Properties predicted by machine learning for known or invented materials.

P6$_3$/mmc Pt$_2$B(0001)/P2$_1$/c Bi$_2$O$_3$(10$\bar{1}$) contact; ML-r2SCAN+rVV10 with HSE06 band edges (remark: this method failed a lab check); n-type SBH: 1.44 eV
strontium molybdate (I4$_1$/a, No. 88), interstitial H (H$_\text{i}$); ML-r2SCAN with HSE06 band edges (remark: further charges may be stable); (+/0) CTL above the VBM: 3.90 eV
KNbO$_3$/SrHfO$_3$ heterostructure, strained to PrScO$_3$ (001); an ML model of a dielectric-dependent hybrid + SOC (remark: this method failed a lab check); conduction band step from the first layer to the second layer: 3.02 eV
CrB$_2$/BeTe(110); ML-DFT (r2SCAN); interfacial energy per unit area (γ$_{int}$): 1.93 J/m²